Approximate values from a learned model for possibly hypothetical materials.

| formula | symmetry | theory | result |
|---|---|---|---|
| TlSmP2Se6 | P21 | ML-r²SCAN+rVV10 | modulus of elasticity in shear 15.5 GPa |
| Zn2PN3 | Pnma | ML-HSE | ε_∞ 4.80 |
| K3 Nd1 O6 Sb2 | P-3m1, no. 164 | ML-r²SCAN | modulus of elasticity in shear 24.7 GPa |
| Be31 Ni1 O32 | Fmm2, no. 42 | ML-r²SCAN | formation energy per atom -2.87 eV atom⁻¹ |